Neural-network predictions for possibly hypothetical materials.

ML-HSEsol gives Al₃ZnAs₃Te (Pmn2₁, #31) an ε_s of 10.2. ML-DFT-r2SCAN gives Ag₅Pa₃ (Fdd2, #43) a Drude plasma frequency of 2.23 eV. ML-r²SCAN+U predicts that Mo₂BaO₄ (Pnma, #62) has an enthalpy of formation of -2.29 eV atom⁻¹. ML-r²SCANh gives Al₃Nd₃Sr₃GeO₁₄ (I4mm, #107) an electronic contribution to the dielectric constant of 3.82. an ML model of the study of adsorption in HSE06+D4 (starting from r²SCAN's structures) gives the (010) surface of Cu2CdGeSe4 (Pmn21) a HSE06+D4 adsorption energy of hydrogen of 1.18 eV. ML-r²SCAN+rVV10 with HSE06 band edges predicts that the LaInO₃(100) (orthorhombic perovskite type)–Ni(001) interface has an E_c − E_F at the interface of 1.42 eV. ML-DFT-r2SCAN gives KHfO(AsO4) (Cmcm) an average linear thermal expansion coefficient at 300 K of 8.8 ×10⁻⁶ K⁻¹. ML-r²SCAN+rVV10 predicts that amorphous Zr₀.₉₄B₀.₀₆O₀.₁₀₈N₁.₂₄₁ (remark: a learned potential made the glass) has a dens. of 5.49 g cm⁻³. ML-DFT-HSE06 gives Ga₃Si₃₃BC₃₆ (Cm, #8) a predicted E_g of 2.96 eV. an ML model of a dielectric-dependent hybrid with spin–orbit coupling gives the interface of β-AlGaO₃ with β-(Al₀.₃₇₅Ga₀.₆₂₅)₂O₃ (substrate: β-Al₁.₅In₀.₅O₃(001)) (remark: this method failed a lab check) a conduction band step from β-AlGaO₃ to β-Al₀.₇₅Ga₁.₂₅O₃ of -0.27 eV. ML-r²SCAN+rVV10 predicts that Sn₂CdF₆ (Pmn2₁, #31) has a predicted E_g of 3.56 eV. ML-r²SCAN+rVV10 gives Pt₂₀Li₃NaSe₁₂ (P2₁, #4) an enthalpy of formation of -0.41 eV atom⁻¹. ML-DFT-r2SCAN gives Sn₆V₆Gd (P6/mmm, #191) a Drude plasma frequency of 2.28 eV. ML-HSE06 with spin–orbit coupling gives the interface of CdSeTe (Te content 62.5%) with CdMgTe (Cd content 25%) (substrate: CdTe(001)) (remark: this method failed a lab check) a conduction band step from CdSe₀.₃₇₅Te₀.₆₂₅ to Cd₀.₂₅Mg₀.₇₅Te of 1.03 eV. ML-r²SCAN+rVV10 gives HgCdTe₂(001) [P4̄m2] [zincblende (100)]/NaCl(100) [Fm3̄m] (remark: this method failed a lab check) a work of separation per unit area of 0.20 J/m2. ML-r²SCAN+rVV10 predicts that amorphous 47.1Al₂O₃·18.2La₂O₃·18.2ZrO₂·16.5HfO₂ (remark: a learned potential made the glass) has a ΔE_form of -3.48 eV atom⁻¹.